A machine-learned model estimated all of the following values to approximate the stated functional; they are not calculations or measurements. Some random noise has been added.

The estimated r2SCAN value of the segregation energy per atom (most stable interface position minus a position inside the semiconductor) for the Be_Si substitutional defect at an interface site in the Ti2Ga3/Si(111) stack (remark: an idealized interface) is -1.9 eV.
For reference, the estimated r2SCAN segregation energy (final minus initial energy as the dopant leaves the semiconductor interior for the best interface site) for the Pd3B/Si(001) interface with one N atom in place of a host Si atom (remark: an idealized interface) is -2.19 eV.
System: a Na–S defect pair (Na<sub>Ge</sub>–S<sub>i</sub>) in zinc blende SiGe (long-range-ordered alloy); functional: estimated HSE06; E<sub>bind</sub> (neutral pair from neutral constituents, > 0 is attractive): 3.16 eV.
We consider Al on the Ge sublattice at the interface of a-Lu2O3 on Ge(001) (remark: an idealized interface; a learned potential made the glass), for which the estimated r2SCAN dopant segregation energy (best interface site relative to the semiconductor interior, negative if the interface is preferred) is -2.2 eV.
In estimated HSE06, the binding energy (cost of moving the two defects far apart, all species neutral) associated with an added Zr atom on top of the layer next to Au on the Mo sublattice in 1L-MoSe2 is 4.8 eV.
